| Compound | Functional | Remark | Φ_Bn [eV] |
|---|---|---|---|
| single-layer GaSe/Pd(110) interface | ML-r²SCAN+rVV10 with HSE06 band edges | this method failed a lab check | 1.2 |
| single-layer HfSe2/NiTe2 interface | ML-r²SCAN+rVV10 with HSE06 band edges | this method failed a lab check | 0.2 |
| single-layer SnO/Re(10-10) interface | ML-r²SCAN+rVV10 with HSE06 band edges | this method failed a lab check | 1.8 |
| single-layer TiS3/NiSi2(111) interface | ML-r²SCAN+rVV10 with HSE06 band edges | this method failed a lab check | 0.2 |
| single-layer GaS/Hf(10-10) interface | ML-r²SCAN+rVV10 with HSE06 band edges | this method failed a lab check | 1.8 |
| single-layer h-BN/TiSe2 interface | ML-r²SCAN+rVV10 with HSE06 band edges | this method failed a lab check | 4.0 |
| monolayer MoSSe (Se side down) on IrTe2 | ML-r²SCAN+rVV10 with HSE06 band edges | this method failed a lab check | 1.2 |
| monolayer MoSe2 on Ta2Se | ML-r²SCAN+rVV10 with HSE06 band edges | this method failed a lab check | 0.3 |
| single-layer ZrS3/TiTe2 interface | ML-r²SCAN+rVV10 with HSE06 band edges | this method failed a lab check | 0.3 |
| monolayer GeSe on Ru(11-20) | ML-r²SCAN+rVV10 with HSE06 band edges | this method failed a lab check | 0.9 |
| single-layer WSSe (Se side down)/Zr(0001) interface | ML-r²SCAN+rVV10 with HSE06 band edges | this method failed a lab check | 0.7 |
| single-layer antimonene/Ru(10-10) interface | ML-r²SCAN+rVV10 with HSE06 band edges | this method failed a lab check | 1.0 |
| single-layer α-In2Se3 (tetrahedral In down)/Ag(111) interface | ML-r²SCAN+rVV10 with HSE06 band edges | this method failed a lab check | 0.2 |
| monolayer MoSi2N4 on TiTe2 | ML-r²SCAN+rVV10 with HSE06 band edges | this method failed a lab check | 1.4 |
| single-layer TiS3/Ru(0001) interface | ML-r²SCAN+rVV10 with HSE06 band edges | this method failed a lab check | 0.1 |
| single-layer ZrSe2/Zn(10-10) interface | ML-r²SCAN+rVV10 with HSE06 band edges | this method failed a lab check | 0.3 |